Formula  Symmetry  Case  Functional  Remark  Result
MgTiN2  Pmc2_1, #26  -  ML-r2SCAN  -  electron band mass 0.97 mₑ
SrMg4In  Pmma, #51  (0 0 1) face  ML-r2SCAN  -  surface energy γ 0.64 J/m2
Ca2CoNbO6  P21/m  -  ML-r2SCAN+U and HSE06  -  high-frequency relative permittivity 5.23
MgHgTe2  I-42d, #122  mercury-on-magnesium antisite (HgMg), at the chemical potential limit most favorable to the defect  ML-r2SCAN+rVV10 with HSE06 band edges  further charges may be stable  formation energy (EF = Eg/2) 0.00 eV